Output of a DFT surrogate for real and hypothetical materials.

When the W(110)/InTaO$_4$(010) (wolframite type) interface is calculated with ML-r2SCAN+rVV10 (remark: this method failed a lab check), the work of separation is 2.19 J/m². We ran ML-DFT-r2SCAN on a single Sc ↔ La site swap in Ru$_5$ScLa$_4$ (#123) (charge: 0) and found that its energy to exchange two nearby atoms is 0.06 eV. When the LaGe/InP(110) interface is calculated with ML-DFT-r2SCAN, the interface energy is -0.58 J/m². When the (001) facet of KSeO$_5$As (#64) is calculated with ML-DFT-r2SCAN, the ionization potential is 6.78 eV. We ran ML-r2SCAN+rVV10 on K2Cu2NpS4 (C2/m) and found that its mean lattice thermal conductivity with one isotope of each element at 300 K by the Boltzmann equation in r2SCAN is 2.22 W/(m K). When In$_5$Mn$_6$V (#71) is calculated with ML-DFT-r2SCAN, the bulk modulus is 73 GPa. We ran ML-DFT-r2SCAN on BaNi2 (P-3m1) and found that its bulk modulus is 39.4 GPa. We ran ML-r2SCAN+rVV10 on the (001) surface of La2WO6 (C2/c) and found that its ionization potential is 5.92 eV. We ran ML-DFT-r2SCAN on Rh$_3$In$_4$Sc$_9$O$_8$ (#156) and found that its predicted band gap is 0.00 eV. We ran ML-r2SCAN+rVV10 on the Mg$_4$Nb$_2$O$_9$(0001)/cubic ZnS(111)A interface (remark: this method failed a lab check) and found that its work of separation is 1.26 J/m². When CdGa3SiP3N10 (C2/c) is calculated with ML-r2SCAN+rVV10, the mean electron mass is 0.50 electron masses. When Zr$_4$La$_{15}$Po$_7$S$_8$ (#121) is calculated with ML-DFT-r2SCAN, the resistivity at 300 K is 130 μΩ cm. When NdSnBi2As2Pd10 (P6/mmm) is calculated with ML-DFT-r2SCAN, the bulk modulus is 123 GPa. When RuMn$_2$MgC (#123) is calculated with ML-DFT-r2SCAN, the bulk modulus is 139 GPa. When Ca2CrTaO6 (C2/m) (at 300 K) is calculated with ML-r2SCAN+U, the isotopically pure lattice thermal conductivity is 6.7 W/(m K). When monolayer WSi2N4 on Re(0001) is calculated with ML-r2SCAN+rVV10 with HSE06 band edges (remark: this method failed a lab check), the electron barrier is 0.88 eV.